Rough figures, taken from calculations and perturbed at random

compound & symmetry & case & functional & remark & result \\
\hline
β-Si3N4 & P63/m & Al on Si's site next to B on Si's site & approximate HSE06 & - & pairing energy for neutral defects (energy cost of separating the pair) 0.68 eV \\
cubic Y$_2$O$_3$ & - & Si–O defect pair (Si$_{\mathrm{Y}}$–O$_{\mathrm{i}}$) & approximate HSE06 & - & (−/3−) level relative to the valence band maximum 4.93 eV \\
rock-salt MgO & Fm-3m, cubic & diffusion of the Na$_{\mathrm{Mg}}$-V$_{\mathrm{Mg}}$ complex, 3- charge state & approximate r2SCAN & The guest and the vacancy have formal charges of one sign, so they may repel, and be kept together only by the definition & three-dimensional migration energy 1.73 eV \\
4H-SiC & P63mc & F on C's site next to a vacancy of Si & approximate HSE06 & v_Si can rearrange into a lower defect & pairing energy for F$_{\mathrm{C}}^{2+}$ + V$_{\mathrm{Si}}^{0}$ → (F$_{\mathrm{C}}$–V$_{\mathrm{Si}}$)$^{2+}$ (energy cost of separating the pair) 4.33 eV \\
monoclinic HfO$_2$ & P2$_1$/c, monoclinic & Sr–vacancy defect pair (SrHf–VO) & approximate HSE06 & the host may rearrange around Sr_Hf–v_O(+2); a lower state of Sr_Hf–v_O(+2) may be missing; the host may rearrange around Sr_Hf(0) & pairing energy for Sr$_{\mathrm{Hf}}^{0}$ + V$_{\mathrm{O}}^{2+}$ → (Sr$_{\mathrm{Hf}}$–V$_{\mathrm{O}}$)$^{2+}$ (energy cost of separating the pair) 0.79 eV \\
bixbyite In$_2$O$_3$ & Ia-3, cubic & diffusion of the La$_{\mathrm{In}}$-V$_{\mathrm{In}}$ complex, 3- charge state & approximate r2SCAN & - & three-dimensional migration energy 2.58 eV \\
rutile SnO$_2$ & P4$_2$/mnm, tetragonal & In–vacancy defect pair (InSn–VO) & approximate HSE06 & - & pairing energy for In$_{\mathrm{Sn}}^{-}$ + V$_{\mathrm{O}}^{2+}$ → (In$_{\mathrm{Sn}}$–V$_{\mathrm{O}}$)$^{+}$ (energy cost of separating the pair) 0.79 eV \\
wurtzite ZnO & P6$_3$mc, hexagonal & In–N defect pair (InZn–NO) & approximate HSE06 & - & pairing energy for In$_{\mathrm{Zn}}^{+}$ + N$_{\mathrm{O}}^{0}$ → (In$_{\mathrm{Zn}}$–N$_{\mathrm{O}}$)$^{+}$ (energy cost of separating the pair) 0.63 eV \\
HfZrO$_4$ & Pc, monoclinic & Mg–Mg defect pair (MgHf–MgHf), atomically ordered alloy & approximate HSE06 & Mg_Hf–Mg_Hf(-4) can rearrange into a lower defect; Mg_Hf–Mg_Hf(-4) may not be converged & pairing energy for Mg$_{\mathrm{Hf}}^{2-}$ + Mg$_{\mathrm{Hf}}^{2-}$ → (Mg$_{\mathrm{Hf}}$–Mg$_{\mathrm{Hf}}$)$^{4-}$ (energy cost of separating the pair) -0.88 eV \\
monoclinic ZrO2 & P21/c & Cl on O's site next to Si on Zr's site & approximate HSE06 & - & pairing energy for E$_F$ = E$_v$ + E$_g$/2 (energy cost of separating the pair) 1.55 eV \\
β-Ga$_2$O$_3$ & - & Ca–Fe defect pair (CaGa–FeGa) & approximate HSE06 & - & pairing energy for Ca$_{\mathrm{Ga}}^{-}$ + Fe$_{\mathrm{Ga}}^{0}$ → (Ca$_{\mathrm{Ga}}$–Fe$_{\mathrm{Ga}}$)$^{-}$ (energy cost of separating the pair) 0.33 eV \\
wurtzite AlN & P6$_3$mc, hexagonal & O–Y defect pair (ON–YAl) & approximate HSE06 & - & pairing energy for neutral defects (energy cost of separating the pair) 1.1 eV \\
hexagonal La$_2$O$_3$ & P-3m1, trigonal & diffusion of the S$_{\mathrm{O}}$-V$_{\mathrm{O}}$ complex, 2+ charge state & approximate HSE06 & - & E$_m$ in the (0 0 1) plane 1.55 eV \\
zinc-blende GaAs & - & Be–Mg defect pair (BeGa–MgGa) & approximate HSE06 & - & pairing energy for p-type limit, E$_F$ = E$_v$ (energy cost of separating the pair) -0.47 eV \\
alpha-GaN & - & Ca–Si defect pair (CaGa–SiGa) & approximate HSE06 & - & pairing energy for Ca$_{\mathrm{Ga}}^{-}$ + Si$_{\mathrm{Ga}}^{+}$ → (Ca$_{\mathrm{Ga}}$–Si$_{\mathrm{Ga}}$)$^{0}$ (energy cost of separating the pair) 0.39 eV \\
Si2N2O & Cmc21 & F on O's site next to N on O's site & approximate HSE06 & - & pairing energy for p-type limit, E$_F$ = E$_v$ (energy cost of separating the pair) -0.1 eV \\